Estimated by a model fitted to DFT

[ML-estimated HSE06] α-Al2O3, Fe_Al-Cu_i pair (remark: shallow levels aren't counted): thermodynamic charge transition level (+2/+1) from the valence band = 2.63 eV
[ML-estimated HSE06] wurtzite GaN, nearest-neighbor pair of yttrium replacing a gallium atom and carbon substituting for nitrogen (remark: shallow levels aren't counted): ε(+3/0) − E_V = 0.31 eV
[estimated HSE06] fluorite CaF2, single Mo atom replacing Ca and a single Ca interstitial side by side (remark: shallow levels aren't counted): E(+2/+1) − E_VBM = 6.81 eV
[surrogate HSE06] Hf0.5Zr0.5O2 in hafnia's polar orthorhombic form, with Hf and Zr in alternate (001) planes, substitutional Be on the Zr site directly beside a vacant O site (remark: shallow levels aren't counted): transition level for -2/-4 relative to the VBM = 5.47 eV